compound; space group; method; electron polaron binding [meV]
W2Al2Sr2Se9; R3m; ML-r2SCAN+rVV10 and r2SCAN; 33